Approximate values from a learned model for known or invented materials (not simulated directly)

When In₀.₅Ga₀.₅As₀.₃₁₂₅P₀.₆₈₇₅/InP, coherently strained to (001)-oriented GaAs is calculated with ML-HSE06 + spin-orbit coupling (remark: this method failed a lab check), the valence band offset Ev(In₀.₅Ga₀.₅As₀.₃₁₂₅P₀.₆₈₇₅) − Ev(InP) is 0.1 eV.
When the Ru₂P–Si (001) interface is calculated with ML-r2SCAN, the interfacial energy is 0.2 J m-2.
When C₄H₂₀B₂₀Te₄ [P-1, #2] is calculated with ML-r2SCAN+rVV10, the E_f is 0.0 eV atom⁻¹.
We ran ML-r2SCAN on CaLiBr₅ (011) [Pnma, #62] and found that its ionization potential is 6.9 eV.
We ran ML-r2SCAN+rVV10 with HSE06 band edges on Na (110)/AlF₃ (10−10) (rhombohedral trifluoride type) and found that its Schottky barrier Φn is 1.8 eV.
We ran ML-r2SCAN+rVV10 on Cmc2₁ Sr₂Nb₂O₇ (010)/R-3c Al₂O₃ (0001) (remark: this method failed a lab check) and found that its work of interfacial separation is 1.4 J m-2.
We ran ML-r2SCAN with HSE06 band edges on the Sc₃RuC₄–Si (001) interface (remark: this method failed a lab check) and found that its Schottky barrier Φn is 0.2 eV.
We ran ML-r2SCAN on Re₆Ga₆Mn₃B₄ (0001) [P3m1, #156] and found that its surface energy per unit area is 1.7 J m-2.
When La₂MgC₂Al [Ibam, #72] is calculated with ML-r2SCAN, the plasma frequency is 2.8 eV.
We ran an ML model of the study of adsorption in HSE06 (starting from r2SCAN's structures) on the (110) surface plane of tricopper phosphide (Cu₃P) [I-43d, #220] and found that its DFT-HSE06 adsorption energy of atomic sulfur is -0.5 eV.
When Ir₃Rh₃Cr₂ [Amm2, #38] is calculated with ML-r2SCAN, the plasma frequency is 5.1 eV.
When In₃IrMg₃Ge₂ [P-62m, #189] is calculated with ML-r2SCAN, the direction-averaged coefficient of linear thermal expansion (CLTE) at 300 K is 17 ×10⁻⁶ K⁻¹.
When In0.6875Ga0.3125As0.25P0.75/AlAs0.3125P0.1875Sb0.5 on AlSb(001) is calculated with ML-HSE06 + spin-orbit coupling (remark: this method failed a lab check), the conduction band offset Ec(AlAs₀.₃₁₂₅P₀.₁₈₇₅Sb₀.₅) − Ec(In₀.₆₈₇₅Ga₀.₃₁₂₅As₀.₂₅P₀.₇₅) is 0.6 eV.
We ran ML-r2SCAN with hybrid band edges on a film of a-Ca₀.₆Zr₀.₄O₁.₄ on 4H-SiC (remark: a learned potential made the glass; this method failed a lab check) and found that its conduction band offset Ec(Ca₀.₆Zr₀.₄O₁.₄) − Ec(4H-SiC) is 0.0 eV.
When Ba₃Li₂ [R-3, #148] is calculated with ML-r2SCAN, the E_f is 0.0 eV atom⁻¹.
We ran ML-HSE06+D3 on NaPt2Te3 [P-3m1] and found that its predicted energy band gap is 0.7 eV.
We ran ML-r2SCAN+rVV10 on 1L MoTe₂ on a Ni (100) electrode and found that its ideal work of separation (unrelaxed) is 1.5 J m-2.
When Be₂Cu₂GeO₅ [P1, #1] is calculated with ML-r2SCAN, the shear modulus G is 63 GPa.
When Pd(001) on Ni2Si(210) (Co2Si structure) is calculated with ML-r2SCAN+rVV10 (remark: this method failed a lab check), the work of separation (WoS) is 4.0 J m-2.
When FeRbSiO₄ [Pna2₁, #33] is calculated with ML-r2SCAN, the static dielectric constant is 7.
We ran ML-r2SCAN on Tl₇GeRhO₈ [F-43m, #216] (remark: without LO-TO splitting) and found that its highest Γ-point phonon frequency is 740 cm^-1.
When amorphous Ba/Bi-doped Ta₂O₅ (10 cation % Ba and 8 cation % Bi) is calculated with ML-r2SCAN+rVV10 (remark: a learned potential made the glass), the ΔEf is -3.0 eV atom⁻¹.
We ran ML-r2SCAN on the (101) surface plane of iron(III) titanate (Fe₂TiO₅) [Pnma, #62] and found that its ionization potential is 6.2 eV.
When a zinc-for-gallium substitution (Zn_Ga) in Ga₄CdAs₄Se [R3m, #160] is calculated with an ML model of the study of a defect (r2SCAN, against HSE06's band edges) (remark: further charges may be stable), the energy of formation of the defect with the Fermi energy at the gap centre, in the growth limit that favours it is 0.1 eV.